Estimates, from a fitted model

For each compound: ML-estimated modulus of rigidity [GPa]; ML-estimated thermal conductivity [W/(m K)]; ML-estimated melting point [kelvin]; ML-estimated bulk modulus K [GPa]; ML-estimated volume per atom [Å³ per atom]
Mn1 Ni2: 78 50 1600 149 11.90
Cr1 Ho1: 27 4.5 1400 60 21.3
Mn0.19Ce0.81: 17 2.7 790 30.4 28.9
Dy<sub>2</sub>Sr<sub>0.97</sub>Ba<sub>0.03</sub>Fe<sub>2</sub>O<sub>7</sub>: 75 3.7 2000 163 12.32
Ti6MnSiC4: 130 13 2400 181 11.91
Eu2 O10 Rb2 Ti3: 62 2.4 1800 115 13.50
Pd1 Ru1: 110 80 1900 239 14.10
F21 Mo2 Yb3: 19 1.4 800 30.2 14.31
K1 N1 Na1 O4 Tb1: 24 1.4 1100 48.1 14.73
Mn<sub>0.97</sub>Ni<sub>0.03</sub>: 73 5.5 1500 125 12.39
Mg<sub>3</sub>Sb<sub>1.98</sub>Te<sub>0.02</sub>: 15 1.6 1300 38.9 26.3
F6 Mn1 Pd1: 24 2.7 750 24.6 12.61
Sc2 Y1: 28 13 1600 51 27.4
Nb<sub>0.3</sub>Zr<sub>0.69</sub>Cr<sub>1.96</sub>Mn<sub>0.05</sub>: 63 23 1900 176 15.05
Ni<sub>4</sub>Sb<sub>8.3</sub>Sn<sub>3.7</sub>: 40 23 980 74 22.7
RbBaF3: 17 1.9 1300 38.0 22.0